Estimates, from a fitted model

# ML-estimated heat conductivity [W/mK]; ML-estimated thermal expansion coefficient [10⁻⁶/K]; ML-estimated average atomic volume [Å³ per atom]; ML-estimated formation enthalpy per atom [eV/atom]
MgCu2Sn3Te4Se16 is 0.80 14.0 26.9 -0.30
NaNdTi2O6 (R-3c) is 2.18 11.0 11.64 -3.31
SrMg2Be2Ge2Sb6 is 2.08 11.6 26.1 -0.28
POCl is 3.23 29.0 22.6 -1.25
ZrAg3GeBi3Te10 is 0.435 16.6 30.0 -0.31
VSiTe3 (R-3) is 1.46 12.2 26.9 -0.38
Zr0.9Hf0.1Br2.87 is 0.97 25.8 31.0 -1.63
Be0.2Zn0.8Se is 5.0 8.3 21.4 -0.88
LiHoTi2O6 is 2.30 11.1 10.99 -3.36
Rb3Au2I9 is 0.438 41.0 41.9 -0.76
EuZnAg4As4Si is 1.79 17.2 20.3 -0.32
TaTlTi3O9 is 1.73 5.4 12.87 -2.98
ZnSnP0.14As1.86 is 3.14 7.3 24.9 -0.25
CaAu2P4 (No. 70) is 2.78 11.6 20.2 -0.43
Mg2Ge0.87Si0.13 is 4.08 14.5 21.7 -0.34
LaFe8S8 is 1.97 13.7 16.19 -0.75